Surrogate-model predictions for real and hypothetical materials (not first-principles results):

We ran ML-DFT (r2SCAN) on crystalline Hf₃TlN₄ on a-HfO₂ (remark: a learned potential made the glass) and found that its ideal work of separation with unrelaxed surfaces is 1.90 J/m^2. We ran ML-DFT (r2SCAN) on the (311) facet of CsGaS₂ [C2/c, no. 15] (from the bulk band edges) and found that its ionization potential is 5.47 eV. We ran ML-DFT (r2SCAN) on Sc₂Zr₆Ga₃C₄P [P6̄m2, no. 187] and found that its predicted E_g is 0.00 eV. When amorphous 52.3Al₂O₃-43.8SiO₂-3.9Na₂O (mol%) is calculated with ML-r2SCAN+rVV10 (remark: a learned potential made the glass), the formation energy per atom is -3.10 eV per atom. We ran ML-r2SCAN+U on Ca₃FeO₄ [Cc, no. 9] and found that its electron effective mass m* is 1.41 mₑ. When β-Al1.25Ga0.75O3/β-Al1.25In0.5Ga0.25O3 on β-Ga2O3(−201) is calculated with an ML model of a dielectric-dependent hybrid + spin-orbit coupling (remark: this method failed a lab check), the valence-band edge of β-Al₁.₂₅Ga₀.₇₅O₃ above that of β-Al₁.₂₅In₀.₅Ga₀.₂₅O₃ is -0.38 eV. We ran ML-DFT (r2SCAN) on amorphous 50.3BaO-23.8Al₂O₃-12.2B₂O₃-13.6SiO₂ (mol%) (remark: a learned potential made the glass) and found that its DC dielectric constant is 9.8. When PdS₂ monolayer/Sn(100) is calculated with ML-r2SCAN+rVV10, the work of separation without relaxation is 0.44 J/m^2. When the (001) facet of CaGeO₃ [P1̄, no. 2] is calculated with ML-DFT (r2SCAN), the ionization potential is 6.38 eV. When C14H15Nb3OS [P21] is calculated with ML-r2SCAN+rVV10, the predicted E_g is 2.05 eV. We ran ML-DFT (r2SCAN) on the (0001) facet of In₂Ti₆N₇ [P3̄m1, no. 164] and found that its workfunction is 3.73 eV. We ran ML-r2SCAN with HSE06 band edges on a Br_{O} center in pyrochlore Lu₂Sn₂O₇ (remark: further charges may be stable) and found that its (1-/0) defect level above the top of the valence band is 4.03 eV. We ran ML-DFT (r2SCAN) on MgRhO2 [I41/amd] and found that its bulk resistivity at room temperature is 20.0 μΩ·cm. When the (100) surface of HgIn2Se3 [C2/m] is calculated with ML-DFT (r2SCAN), the surface energy is 0.08 J/m^2. When CeRhGe [Pnma, no. 62] is calculated with ML-DFT (r2SCAN), the Drude plasma frequency is 1.80 eV. We ran ML-r2SCAN, quasi-harmonic to first order on Pt3Ga [P42/mmc] and found that its r²SCAN orientation-averaged coefficient of linear thermal expansion at 300 K is 10.6 ×10⁻⁶ K⁻¹. When Pb₂BiScO₆ [P2₁/c, no. 14] is calculated with ML-DFT (r2SCAN), the static dielectric constant ε_0 is 59.5. We ran ML-r2SCAN+rVV10 on W₅Si₃(100) covered by TmAu(111) (remark: this method failed a lab check) and found that its ideal work of separation is 2.96 J/m^2. When the (213̄1) facet of NaIn₃Cl₄ [R3m, no. 160] is calculated with ML-r2SCAN+rVV10, the surface energy is 0.23 J/m^2. We ran ML-DFT (r2SCAN) on AuGa3S6 [P21/c] and found that its formation energy from the elements is -0.59 eV per atom. We ran ML-r2SCAN+U and HSE06 on Ca₄Mn₃O₁₀ [Cmce, no. 64] and found that its ion-clamped dielectric constant is 5.05. When Hf3Co4Cu8P6 [F-43m] is calculated with ML-hybrid DFT (HSE06), the predicted E_g is 0.00 eV. We ran ML-r2SCAN+rVV10 with HSE06 band edges on monolayer WS2 on HfTe2 (remark: this method failed a lab check) and found that its n-type SBH is 1.06 eV. When Ba3RhAs3 [F-43m] is calculated with ML-DFT (r2SCAN), the Drude plasma frequency is 1.71 eV.